A fitted model's guesses for real and hypothetical materials

Crystal, Symmetry, Theory, Interband contribution to ε2 at 1.25 eV
Y2IrPd, P4/mmm, ML-r²SCAN, 20
SrLaBi, I4/mmm, ML-r2SCAN+rVV10, 8
Sn6Co4Mg, I-42m, ML-r²SCAN, 14
Ni2Pd6W, C2/m, ML-r²SCAN, 56
MoCo7FeSc2Mg, Cmcm, ML-r²SCAN, 39
Ag4AuPd3Zr2, P-4m2, ML-r²SCAN, 22
AsGeSe3, P21/m, ML-r2SCAN+rVV10, 9
Rh4SrGe6, I-42m, ML-r²SCAN, 13
Ba2AuSi2, C2/m, ML-r²SCAN, 14
ordered Sn2.5Ge0.5Sb2, I4/mmm, ML-r2SCAN+rVV10, 51
Ru12Sr2As7, P-3, ML-r²SCAN, 34
AgMgCaSr, F-43m, ML-r²SCAN, 4.3